# Estimates from a network trained on simulations (not first-principles results)

We ran ML-r2SCAN on TiHfCa₄Sr₄O₁₂ (space group P6₃) and found that its vl is 6.11 km s⁻¹.
When PbSc₂N (space group R3̄m) is calculated with ML-r2SCAN, the vl is 5.21 km s⁻¹.
When Mn₂TiSi₂ (space group I4/mmm) is calculated with ML-r2SCAN, the vl is 7.00 km s⁻¹.
We ran ML-r2SCAN on Zr₆N₅ (space group C2/m) and found that its vl is 7.52 km s⁻¹.
When CuYSrTe₂Se (space group Cmcm) is calculated with ML-r2SCAN+rVV10, the vl is 3.91 km s⁻¹.
When Cu₂RhTi (space group I4/mmm) is calculated with ML-r2SCAN, the vl is 5.57 km s⁻¹.
We ran ML-r2SCAN on Ga₅HfCaGe₃ (space group R3m) and found that its vl is 4.58 km s⁻¹.
When Rh₂Ag₂Mn₂Cs₃F₉ (space group C2) is calculated with ML-r2SCAN, the vl is 3.23 km s⁻¹.
We ran ML-r2SCAN on CaY4Ni12Ir2 (space group C2/m) and found that its vl is 4.95 km s⁻¹.
We ran ML-r2SCAN on GdRuSn (space group P4/nmm) and found that its vl is 4.00 km s⁻¹.
When Al₄ZnNiSr₂ (space group I4̄3m) is calculated with ML-r2SCAN, the vl is 5.23 km s⁻¹.
When PtCrIrTa (space group I4̄m2) is calculated with ML-r2SCAN, the vl is 4.92 km s⁻¹.
We ran ML-r2SCAN on ZrMn₆La (space group P4/mmm) and found that its vl is 4.43 km s⁻¹.
When Ru₈Ir₁₂Al₁₅Mn₅ (space group P4/nmm) is calculated with ML-r2SCAN, the vl is 5.72 km s⁻¹.
When IrGaCrO₆ (space group P3̄1c) is calculated with ML-r2SCAN+U, the vl is 6.77 km s⁻¹.
We ran ML-r2SCAN on IrCr₂Mo (space group P1) and found that its vl is 5.33 km s⁻¹.